1. Al<sub>0.9375</sub>In<sub>0.0625</sub>Sb/In<sub>0.375</sub>Ga<sub>0.625</sub>As<sub>0.125</sub>Sb<sub>0.875</sub> interface, (001) orientation, at the in-plane lattice constant of InP: ML-HSE06 + SOC (remark: this method failed a lab check) E<sub>v</sub>(In<sub>0.0625</sub>Al<sub>0.9375</sub>Sb) - E<sub>v</sub>(In<sub>0.375</sub>Ga<sub>0.625</sub>As<sub>0.125</sub>Sb<sub>0.875</sub>) -0.43 eV
2. CdTe<sub>0.9375</sub>S<sub>0.0625</sub>/CdTe interface, (110) orientation, at the in-plane lattice constant of GaSb: ML-HSE06 + SOC (remark: this method failed a lab check) E<sub>v</sub>(CdS<sub>0.0625</sub>Te<sub>0.9375</sub>) - E<sub>v</sub>(CdTe) -0.06 eV
3. Hg0.0625Cd0.9375S/In0.3125Al0.6875As0.8125Sb0.1875 on InSb(110): ML-HSE06 + SOC (remark: this method failed a lab check) E<sub>v</sub>(Hg<sub>0.0625</sub>Cd<sub>0.9375</sub>S) - E<sub>v</sub>(In<sub>0.3125</sub>Al<sub>0.6875</sub>As<sub>0.8125</sub>Sb<sub>0.1875</sub>) -1.06 eV
4. Zn<sub>0.4375</sub>Mg<sub>0.5625</sub>Se<sub>0.6875</sub>Te<sub>0.3125</sub>/Zn<sub>0.9375</sub>Hg<sub>0.0625</sub>Se interface, (001) orientation, at the in-plane lattice constant of GaAs: ML-HSE06 + SOC (remark: this method failed a lab check) E<sub>v</sub>(Zn<sub>0.4375</sub>Mg<sub>0.5625</sub>Se<sub>0.6875</sub>Te<sub>0.3125</sub>) - E<sub>v</sub>(Hg<sub>0.0625</sub>Zn<sub>0.9375</sub>Se) 0.25 eV
5. MgS0.4375Te0.5625/InAs0.875P0.125 on InP(110): ML-HSE06 + SOC (remark: this method failed a lab check) E<sub>v</sub>(MgS<sub>0.4375</sub>Te<sub>0.5625</sub>) - E<sub>v</sub>(InAs<sub>0.875</sub>P<sub>0.125</sub>) -0.95 eV
6. In0.4375Ga0.5625As/In0.75Ga0.25P0.375Sb0.625 on In0.4375Ga0.5625As(001): ML-HSE06 + SOC (remark: this method failed a lab check) E<sub>v</sub>(In<sub>0.4375</sub>Ga<sub>0.5625</sub>As) - E<sub>v</sub>(In<sub>0.75</sub>Ga<sub>0.25</sub>P<sub>0.375</sub>Sb<sub>0.625</sub>) -0.68 eV
7. Ga<sub>0.875</sub>In<sub>0.125</sub>P/Al<sub>0.9375</sub>In<sub>0.0625</sub>As interface, (001) orientation, at the in-plane lattice constant of GaAs: ML-HSE06 + SOC (remark: this method failed a lab check) E<sub>v</sub>(In<sub>0.125</sub>Ga<sub>0.875</sub>P) - E<sub>v</sub>(In<sub>0.0625</sub>Al<sub>0.9375</sub>As) 0.16 eV
8. Ga<sub>0.75</sub>In<sub>0.25</sub>Sb/Cd<sub>0.5</sub>Mg<sub>0.5</sub>S<sub>0.5</sub>Se<sub>0.5</sub> interface, (001) orientation, at the in-plane lattice constant of InP: ML-HSE06 + SOC (remark: this method failed a lab check) E<sub>v</sub>(In<sub>0.25</sub>Ga<sub>0.75</sub>Sb) - E<sub>v</sub>(Cd<sub>0.5</sub>Mg<sub>0.5</sub>S<sub>0.5</sub>Se<sub>0.5</sub>) 2.39 eV
9. In0.5Ga0.5P/In0.75Al0.25As0.9375P0.0625 on Ge(110): ML-HSE06 + SOC (remark: this method failed a lab check) E<sub>v</sub>(In<sub>0.5</sub>Ga<sub>0.5</sub>P) - E<sub>v</sub>(In<sub>0.75</sub>Al<sub>0.25</sub>As<sub>0.9375</sub>P<sub>0.0625</sub>) -0.63 eV
10. Ga<sub>0.375</sub>Al<sub>0.625</sub>P/In<sub>0.3125</sub>Al<sub>0.5625</sub>Ga<sub>0.125</sub>P interface, (001) orientation, at the in-plane lattice constant of GaP: ML-HSE06 + SOC (remark: this method failed a lab check) E<sub>v</sub>(Al<sub>0.625</sub>Ga<sub>0.375</sub>P) - E<sub>v</sub>(In<sub>0.3125</sub>Al<sub>0.5625</sub>Ga<sub>0.125</sub>P) -0.18 eV
11. In<sub>0.75</sub>Ga<sub>0.25</sub>As<sub>0.75</sub>Sb<sub>0.25</sub>/In<sub>0.5</sub>Al<sub>0.25</sub>Ga<sub>0.25</sub>P interface, (110) orientation, at the in-plane lattice constant of GaSb: ML-HSE06 + SOC (remark: this method failed a lab check) E<sub>v</sub>(In<sub>0.75</sub>Ga<sub>0.25</sub>As<sub>0.75</sub>Sb<sub>0.25</sub>) - E<sub>v</sub>(In<sub>0.5</sub>Al<sub>0.25</sub>Ga<sub>0.25</sub>P) 0.42 eV
12. In0.375Ga0.625As/In0.375Al0.625As0.375Sb0.625 on GaAs0.375P0.625(001): ML-HSE06 + SOC (remark: this method failed a lab check) E<sub>v</sub>(In<sub>0.375</sub>Ga<sub>0.625</sub>As) - E<sub>v</sub>(In<sub>0.375</sub>Al<sub>0.625</sub>As<sub>0.375</sub>Sb<sub>0.625</sub>) -0.56 eV
13. AlSb/Ga<sub>0.3125</sub>In<sub>0.6875</sub>P interface, (001) orientation, at the in-plane lattice constant of In<sub>0.25</sub>Ga<sub>0.75</sub>Sb: ML-HSE06 + SOC (remark: this method failed a lab check) E<sub>v</sub>(AlSb) - E<sub>v</sub>(In<sub>0.6875</sub>Ga<sub>0.3125</sub>P) 0.16 eV
14. Al0.125Ga0.875Sb/AlAs0.5Sb0.5 on In0.75Al0.25As(001): ML-HSE06 + SOC (remark: this method failed a lab check) E<sub>v</sub>(Al<sub>0.125</sub>Ga<sub>0.875</sub>Sb) - E<sub>v</sub>(AlAs<sub>0.5</sub>Sb<sub>0.5</sub>) 0.79 eV
15. In<sub>0.4375</sub>Al<sub>0.5625</sub>As<sub>0.625</sub>P<sub>0.375</sub>/Al<sub>0.5625</sub>Ga<sub>0.4375</sub>As<sub>0.375</sub>Sb<sub>0.625</sub> interface, (001) orientation, at the in-plane lattice constant of InP: ML-HSE06 + SOC (remark: this method failed a lab check) E<sub>v</sub>(In<sub>0.4375</sub>Al<sub>0.5625</sub>As<sub>0.625</sub>P<sub>0.375</sub>) - E<sub>v</sub>(Al<sub>0.5625</sub>Ga<sub>0.4375</sub>As<sub>0.375</sub>Sb<sub>0.625</sub>) -0.69 eV
16. ZnTe<sub>0.6875</sub>S<sub>0.3125</sub>/ZnSe<sub>0.75</sub>S<sub>0.25</sub> interface, (001) orientation, at the in-plane lattice constant of GaAs: ML-HSE06 + SOC (remark: this method failed a lab check) E<sub>v</sub>(ZnS<sub>0.3125</sub>Te<sub>0.6875</sub>) - E<sub>v</sub>(ZnS<sub>0.25</sub>Se<sub>0.75</sub>) 1.00 eV
17. In<sub>0.5</sub>Ga<sub>0.5</sub>As<sub>0.9375</sub>Sb<sub>0.0625</sub>/Ga<sub>0.25</sub>Al<sub>0.75</sub>Sb interface, (001) orientation, at the in-plane lattice constant of In<sub>0.375</sub>Al<sub>0.625</sub>As: ML-HSE06 + SOC (remark: this method failed a lab check) E<sub>v</sub>(In<sub>0.5</sub>Ga<sub>0.5</sub>As<sub>0.9375</sub>Sb<sub>0.0625</sub>) - E<sub>v</sub>(Al<sub>0.75</sub>Ga<sub>0.25</sub>Sb) -0.49 eV
18. In0.75Ga0.25As/InAs0.5Sb0.5 on In0.25Al0.75As(001): ML-HSE06 + SOC (remark: this method failed a lab check) E<sub>v</sub>(In<sub>0.75</sub>Ga<sub>0.25</sub>As) - E<sub>v</sub>(InAs<sub>0.5</sub>Sb<sub>0.5</sub>) -0.69 eV
19. GaAs/In0.0625Ga0.9375As0.0625P0.9375 on GaAs(110): ML-HSE06 + SOC (remark: this method failed a lab check) E<sub>v</sub>(GaAs) - E<sub>v</sub>(In<sub>0.0625</sub>Ga<sub>0.9375</sub>As<sub>0.0625</sub>P<sub>0.9375</sub>) 0.31 eV
20. In<sub>0.125</sub>Al<sub>0.25</sub>Ga<sub>0.625</sub>Sb/GaSb<sub>0.375</sub>P<sub>0.625</sub> interface, (110) orientation, at the in-plane lattice constant of In<sub>0.5</sub>Al<sub>0.5</sub>As: ML-HSE06 + SOC (remark: this method failed a lab check) E<sub>v</sub>(In<sub>0.125</sub>Al<sub>0.25</sub>Ga<sub>0.625</sub>Sb) - E<sub>v</sub>(GaP<sub>0.625</sub>Sb<sub>0.375</sub>) 0.57 eV
21. In<sub>0.5</sub>Ga<sub>0.5</sub>As<sub>0.3125</sub>P<sub>0.6875</sub>/GaSb<sub>0.5</sub>P<sub>0.5</sub> interface, (001) orientation, at the in-plane lattice constant of Si<sub>0.25</sub>Ge<sub>0.75</sub>: ML-HSE06 + SOC (remark: this method failed a lab check) E<sub>v</sub>(In<sub>0.5</sub>Ga<sub>0.5</sub>As<sub>0.3125</sub>P<sub>0.6875</sub>) - E<sub>v</sub>(GaP<sub>0.5</sub>Sb<sub>0.5</sub>) -0.61 eV
22. In<sub>0.25</sub>Ga<sub>0.75</sub>As<sub>0.75</sub>Sb<sub>0.25</sub>/Ga<sub>0.4375</sub>In<sub>0.5625</sub>As interface, (001) orientation, at the in-plane lattice constant of InP: ML-HSE06 + SOC (remark: this method failed a lab check) E<sub>v</sub>(In<sub>0.25</sub>Ga<sub>0.75</sub>As<sub>0.75</sub>Sb<sub>0.25</sub>) - E<sub>v</sub>(In<sub>0.5625</sub>Ga<sub>0.4375</sub>As) 0.25 eV
23. In0.25Al0.0625Ga0.6875Sb/In0.8125Al0.1875As on In0.5Al0.5Sb(110): ML-HSE06 + SOC (remark: this method failed a lab check) E<sub>v</sub>(In<sub>0.25</sub>Al<sub>0.0625</sub>Ga<sub>0.6875</sub>Sb) - E<sub>v</sub>(In<sub>0.8125</sub>Al<sub>0.1875</sub>As) 0.48 eV
24. Cd<sub>0.0625</sub>Mg<sub>0.9375</sub>S<sub>0.125</sub>Te<sub>0.875</sub>/Mg<sub>0.1875</sub>Cd<sub>0.8125</sub>Te interface, (001) orientation, at the in-plane lattice constant of GaSb: ML-HSE06 + SOC (remark: this method failed a lab check) E<sub>v</sub>(Cd<sub>0.0625</sub>Mg<sub>0.9375</sub>S<sub>0.125</sub>Te<sub>0.875</sub>) - E<sub>v</sub>(Cd<sub>0.8125</sub>Mg<sub>0.1875</sub>Te) -0.63 eV